Predictions of a model fitted to DFT for real and hypothetical materials (not simulated directly)

With ML-r2SCAN+rVV10, we obtain for C24H10F10Sn (P-1) an electron band mass of 4.0 mₑ.
With ML-HSE06 with spin-orbit coupling where it matters, over all directions, we obtain for Cd$_2$Si$_2$AsP$_3$ (No. 5) an electron band mass of 0.32 mₑ.
Calculations on wurtz-stannite ZnCu$_2$GeTe$_4$ with ML-r²SCAN yield an electron band mass of 0.30 mₑ.
Calculations on SbPoBr (No. 186) with ML-r2SCAN+rVV10 yield an electron band mass of 0.153 mₑ.
With ML-r2SCAN+rVV10, we obtain for SnAuLaTe$_3$ (No. 63) an electron band mass of 0.37 mₑ.
With ML-r2SCAN+U, we obtain for V$_3$Mn$_6$Ti$_3$O$_{17}$ (No. 125) an electron band mass of 6.2 mₑ.
With ML-HSE06 with spin-orbit coupling where it matters, over all directions, we obtain for CdMn$_4$Ba$_2$S$_8$ (No. 9) (carriers: both) an electron band mass of 4.9 mₑ.
With ML-r²SCAN, we obtain for Er3AlNbS7 (P1) an electron band mass of 2.8 mₑ.
With ML-r2SCAN+U+rVV10, we obtain for MnSrCsCl$_6$ (No. 5) an electron band mass of 12.0 mₑ.
With ML-r2SCAN, without spin-orbit coupling, over all directions, we obtain for ZrK$_4$O$_4$ (No. 2) an electron band mass of 0.55 mₑ.
Calculations on Bi$_2$OTe$_2$ (No. 6) with ML-r2SCAN+rVV10 yield an electron band mass of 0.247 mₑ.
With ML-HSE06 with spin-orbit coupling where it matters, over all directions, we obtain for Ti$_2$Ca$_3$O$_7$ (No. 139) (carriers: electrons) an electron band mass of 0.62 mₑ.
With ML-r2SCAN+U, we obtain for ZnMnCoP$_3$O$_{12}$ (No. 9) an electron band mass of 4.1 mₑ.
With ML-r²SCAN, we obtain for AuBaF$_6$ (No. 12) an electron band mass of 9.5 mₑ.
With ML-HSE06 with spin-orbit coupling where it matters, over all directions, we obtain for Ag3In2Ge3P6 (I-43m) (carriers: electrons) an electron band mass of 0.226 mₑ.
Calculations on ZrPu$_4$O$_{10}$ (No. 189) with ML-r2SCAN+U yield an electron band mass of 8.1 mₑ.
Calculations on AuYBaTeSe$_2$ (No. 63) with ML-r2SCAN+rVV10 yield an electron band mass of 0.84 mₑ.
With ML-r²SCAN, we obtain for Ba$_3$Ge$_6$O$_9$N$_4$ (No. 6) an electron band mass of 0.40 mₑ.
With ML-r2SCAN+rVV10, we obtain for scandium(III) bromide (ScBr$_3$) (No. 12) an electron band mass of 2.51 mₑ.
Calculations on K2CdBr4 (P21) with ML-r2SCAN+rVV10 yield an electron band mass of 0.46 mₑ.
With ML-r²SCAN, we obtain for BaAlB2F11 (P2/m) an electron band mass of 0.65 mₑ.
Calculations on Zn$_2$CaSi$_2$O$_7$ (No. 63) with ML-r²SCAN yield an electron band mass of 0.45 mₑ.
With ML-r2SCAN+rVV10, we obtain for CdCs$_2$GeTe$_4$ (No. 99) an electron band mass of 0.38 mₑ.
With ML-r²SCAN, we obtain for CaHfN2 (R-3m) an electron band mass of 0.30 mₑ.
Calculations on Ga$_{10}$Zn$_{12}$V$_6$MgO$_{43}$ (No. 198) with ML-r²SCAN yield an electron band mass of 7.0 mₑ.
With ML-r²SCAN, we obtain for Zr$_2$Sr$_3$O$_5$S$_2$ (No. 36) an electron band mass of 0.86 mₑ.
With ML-r2SCAN+D4, without spin-orbit coupling, over all directions, we obtain for Li2Cu2ZrSe4 (I-42m) an electron band mass of 1.07 mₑ.
With ML-HSE06 with spin-orbit coupling where it matters, over all directions, we obtain for NiSc$_2$Sr$_2$TeO$_9$ (No. 9) (carriers: electrons) an electron band mass of 0.82 mₑ.
With ML-r2SCAN+U+rVV10, we obtain for Sc$_2$NiSbO$_6$ (No. 148) an electron band mass of 3.1 mₑ.
Calculations on CdMgSr$_2$N$_4$O$_{14}$ (No. 108) with ML-r²SCAN yield an electron band mass of 4.8 mₑ.
Calculations on W$_2$AmNaO$_8$ (No. 82) with ML-r²SCAN yield an electron band mass of 22.7 mₑ.
Calculations on S8H6Se6Pb (P-1) with ML-r2SCAN+rVV10 yield an electron band mass of 1.13 mₑ.